Calculated results with some random noise added

According to approximate HSE06, C on O's site in HfZrO4 [Pc] (an ordered alloy) has an E_CBM - E(2-/2+) of 2.74 eV. According to approximate HSE06, a substitutional Ta impurity at the Hf site adjacent to a substitutional C impurity at the O site in monoclinic hafnium dioxide [P21/c, no. 14] (remark: the host may rearrange around C_O–Ta_Hf(+5); C_O–Ta_Hf(+5) may not be converged) has an E_CBM - E(4+/5+) of 3.42 eV. At the approximate HSE06 level, C on N's site in wurtzite AlN [P63mc] (remark: C_N(+4) may not be converged) shows an E_CBM - E(+/4+) of 5.26 eV. According to approximate HSE06, a Sc vacancy defect adjacent to a substitutional Si impurity at the Sc site in cubic scandium(III) oxide (remark: the host may rearrange around Si_Sc–v_Sc(+3); the host may rearrange around Si_Sc–v_Sc(+2)) has an E_CBM - E(2+/3+) of 5.41 eV.